A fitted model's guesses for possibly hypothetical materials (not simulated directly)

We ran ML-r2SCAN+rVV10 on the V_Zn^{0} defect in Cu5Zn7 (C2/m, No. 12) (Zn-rich) and found that its E_form is 0.71 eV. We ran ML-r2SCAN on a neutral Co vacancy in Nb3Co (Pm-3n) (Co-rich) and found that its E_form is 2.91 eV. When the V_P^{0} defect in EuGd(PO4)2 (I-4m2, No. 119) (P-rich) is calculated with ML-r2SCAN, the E_form is 11.93 eV. We ran ML-r2SCAN on a neutral Zn vacancy in NiRh5Zn2 (Pmmm) (Zn-rich) and found that its E_form is 2.34 eV. We ran ML-r2SCAN on a neutral La vacancy in La6AlFe4Co2Si4Ge (P1) (La-rich) and found that its E_form is 2.74 eV. We ran ML-r2SCAN on the V_La^{0} defect in LaB2Mn (Pbam, No. 55) (La-rich) and found that its E_form is 3.02 eV. We ran ML-r2SCAN+rVV10 on a neutral Se vacancy in Dy9Al3SnPt2Se6 (R-3m) (Se-rich) and found that its E_form is 4.94 eV. We ran ML-r2SCAN on a neutral Pd vacancy in Fe7Pd3 (C2/m) (Pd-rich) and found that its E_form is 1.86 eV. We ran ML-r2SCAN on the V_F^{0} defect in CrPdF6 (P-1, No. 2) (F-rich) and found that its E_form is 3.14 eV. We ran ML-r2SCAN+rVV10 on a neutral Te vacancy in Ag2CdSnTe4 (I-42m) (Te-rich) and found that its E_form is 1.58 eV. When a neutral O vacancy in CuTlO(PO4) (P21/c) (O-rich) is calculated with ML-r2SCAN, the E_form is 2.31 eV. We ran ML-r2SCAN on the V_Sr^{0} defect in Sr2Ca9Al3N4 (Fmm2, No. 42) (Sr-rich) and found that its E_form is 1.95 eV. When a neutral O vacancy in LaSmSiO5 (P21/c) (O-rich) is calculated with ML-r2SCAN+rVV10, the E_form is 6.11 eV. When the V_Se^{0} defect in Cu2CdGeTe2Se2 (Fmm2, No. 42) (Se-rich) is calculated with ML-r2SCAN+rVV10, the E_form is 2.19 eV. We ran ML-r2SCAN+U on the V_P^{0} defect in BaMn2O(PO4)2 (C2, No. 5) (P-rich) and found that its E_form is 11.65 eV. We ran ML-r2SCAN on the V_Mg^{0} defect in LaUMgSi (F-43m, No. 216) (Mg-rich) and found that its E_form is 0.58 eV. When the V_Ca^{0} defect in CaLaAu (F-43m, No. 216) (Ca-rich) is calculated with ML-r2SCAN, the E_form is 1.24 eV. We ran ML-r2SCAN on the V_Ag^{0} defect in Ag4(SeO4)Te (P2_13, No. 198) (Ag-rich) and found that its E_form is 0.99 eV. We ran ML-r2SCAN+rVV10 on the V_Hf^{0} defect in Hf2RhSi3 (Fmmm, No. 69) (Hf-rich) and found that its E_form is 3.35 eV. We ran ML-r2SCAN on the V_Sr^{0} defect in SrZn2O2 (I4_1/amd, No. 141) (Sr-rich) and found that its E_form is 5.04 eV. When the V_Ga^{0} defect in GaIr3 (Pm-3m, No. 221) (Ga-rich) is calculated with ML-r2SCAN, the E_form is 2.22 eV. When the V_S^{0} defect in Ta7Pb4Se2S3 (P312, No. 149) (S-rich) is calculated with ML-r2SCAN+rVV10, the E_form is 3.78 eV. We ran ML-r2SCAN on the V_O^{0} defect in La2TeO6 (P321, No. 150) (O-rich) and found that its E_form is 3.16 eV. When the V_Ba^{0} defect in Li2BaGeS4 (I-42m, No. 121) (Ba-rich) is calculated with ML-r2SCAN+rVV10, the E_form is 8.37 eV. We ran ML-r2SCAN on a neutral N vacancy in Y3MoN5 (I4/mcm) (N-rich) and found that its E_form is 1.89 eV. When the V_N^{0} defect in SrHf2N3 (P-3m1, No. 164) (N-rich) is calculated with ML-r2SCAN, the E_form is 3.99 eV. When the V_B^{0} defect in Sc5B6 (Cmmm, No. 65) (B-rich) is calculated with ML-r2SCAN, the E_form is 2.29 eV. We ran ML-r2SCAN on the V_N^{0} defect in La3Si5N8 (R-3m, No. 166) (N-rich) and found that its E_form is 3.49 eV. When the V_O^{0} defect in BaAl4O7 (C2/c, No. 15) (O-rich) is calculated with ML-HSE06, the E_form is 6.26 eV. We ran ML-r2SCAN+rVV10 on the V_F^{0} defect in RbSbF4 (P2_1/c, No. 14) (F-rich) and found that its E_form is 4.78 eV. When the V_Cu^{0} defect in Cu3(O2)4 (R-3, No. 148) (Cu-rich) is calculated with ML-r2SCAN+U, the E_form is 2.11 eV. We ran ML-r2SCAN+U on a neutral O vacancy in NaFeSnO4 (Pnma) (O-rich) and found that its E_form is 3.84 eV.